Machine-learning estimates, not calculations

According to surrogate r2SCAN+rVV10, Ni$_3$S$_2$(01-12) on top of GaAs(110) (remark: this method failed a lab check: work of separation) has a work per unit area to separate the interface into two free surfaces of 1.58 J/m^2.
At the surrogate r2SCAN+rVV10 level, Tc(10-10) on top of CoPt(100) shows a work per unit area to separate the interface into two free surfaces of 4.94 J/m^2.
At the surrogate r2SCAN+rVV10 level, Nb$_3$Pt(111) on top of Cu(110) shows a work per unit area to separate the interface into two free surfaces of 4.17 J/m^2.
According to surrogate r2SCAN+rVV10, ZrSi$_2$(021) on top of VB(010) has a work per unit area to separate the interface into two free surfaces of 4.31 J/m^2.
According to surrogate r2SCAN+rVV10, I4/mcm Fe2B(211) on F-43m ZnS(110) (remark: this method failed a lab check: work of separation) has a work per unit area to separate the interface into two free surfaces of 1.3 J/m^2.
At the surrogate r2SCAN+rVV10 level, WC-terminated ζ-Fe2N-type W$_2$C(110) with an Ag(111) overlayer (remark: this method has passed no lab check, and failed one on pairs that react) shows a reversible work per unit area to separate the interface into two free surfaces of 2.34 J/m^2.
At the surrogate r2SCAN+rVV10 level, Cu$_3$TaTe$_4$(110) on top of AgLaOS(102) shows a work per unit area to separate the interface into two free surfaces of 0.66 J/m^2.
According to surrogate r2SCAN+rVV10, Ni(100) on top of A15 W(110) has a work per unit area to separate the interface into two free surfaces of 5.21 J/m^2.